# Values estimated by a neural network for real and hypothetical materials

We ran ML-r²SCAN with HSE06 band edges on Hf replacing Zn in ZnAlON (Pca2_1) (optimal growth conditions for forming the defect) (remark: further charges may be stable) and found that its defect formation enthalpy with the Fermi energy at midgap is 1.3 eV.

When the (100) surface of RbMoF4·2H2O (C2/c) (from the bulk band edges) is calculated with ML-HSE06, the VBM depth below vacuum is 5.1 eV.

When Cu(H2PO2)2 (P4/mbm) is calculated with ML-r²SCAN+rVV10, the formation enthalpy is -1.1 eV/atom.

We ran ML-r²SCAN on amorphous SiO2/HfO2 with an oxide layer of 75% Sm and 25% Bi (remark: a learned potential made the glass; this method failed a lab check; the HfO2 is largely crystalline) and found that its Vt shift is -0.60 V.